compound & symmetry & case & theory & remark & estimated gap at face [eV] \\
\hline
(10-11) hexagonal BaAgAs surface & P63/mmc, #194 & - & ML-r2SCAN meta-GGA & - & 0.27 \\
(110) monoclinic ordered Cs0.6K0.4SbO2 surface & P2, #3 & - & ML-r2SCAN meta-GGA & - & 2.43 \\
(10-1) monoclinic Ba2As2Te5 surface & Cm, #8 & - & ML-r²SCAN+rVV10 & - & 0.55 \\
(0001) trigonal GaSnO3 surface & P-31m, #162 & - & ML-r2SCAN meta-GGA & - & 0.39 \\
(110) tetragonal MgBeO2 surface & I-42d, #122 & - & ML-r²SCAN+rVV10 & - & 4.87 \\
(01-11) trigonal TiV3S4 surface & P-3m1, #164 & - & ML-r²SCAN+rVV10 & - & 0.40 \\
(100) monoclinic NaCoGe2O6 surface & C2/m, #12 & - & ML-r2SCAN meta-GGA & - & 2.42 \\
(110) orthorhombic InAl2N3 surface & Cmc21, #36 & - & ML-r2SCAN meta-GGA & - & 2.09 \\
(101) triclinic Pb(SbF6)F surface & P-1, #2 & - & ML-r²SCAN+rVV10 & - & 4.66 \\
KAuO & I4/mmm & (001) surface & ML-r2SCAN meta-GGA & - & 1.56 \\
(11-20) hexagonal PN surface & P63mc, #186 & - & ML-r2SCAN meta-GGA & - & 2.31 \\
(101) tetragonal BaAgSeF surface & P4/nmm, #129 & - & ML-r2SCAN meta-GGA & - & 1.39 \\
(301) orthorhombic CaAs2O4 surface & Pmna, #53 & - & ML-r2SCAN meta-GGA & - & 3.69 \\
AgSrGaS3 & Pnma & (001) surface & ML-r2SCAN meta-GGA & - & 1.68 \\
(310) tetragonal TlInGe2O6 surface & P4/m, #83 & - & ML-r2SCAN meta-GGA & - & 2.20 \\
(001) triclinic K2SnS8O26 surface & P-1, #2 & - & ML-r2SCAN meta-GGA & - & 4.18 \\
Nd3CuGeS7 & P63 & (10-10) surface & ML-r2SCAN meta-GGA & 4f levels left out & 1.81 \\
CsLiZrS3 & Cmcm & (001) surface & ML-r²SCAN+rVV10 & - & 1.65 \\
(10-10) trigonal Rb2SnF6 surface & P-3m1, #164 & - & ML-r2SCAN meta-GGA & - & 6.26 \\
(100) orthorhombic TiGeO4 surface & Cmmm, #65 & - & ML-r2SCAN meta-GGA & - & 1.53 \\
(101) orthorhombic ordered In0.25Ga0.75S surface & Pnma, #62 & - & ML-r²SCAN+rVV10 & - & 1.77 \\
BaSb2F12 & P-1 & (010) surface & ML-r²SCAN+rVV10 & - & 5.68 \\
(110) orthorhombic RuSb2 surface & Pnnm, #58 & - & ML-r2SCAN meta-GGA & - & 0.00 \\
(110) orthorhombic ordered GeSe0.5Te0.5 surface & Pmc21, #26 & - & ML-r²SCAN+rVV10 & - & 0.39 \\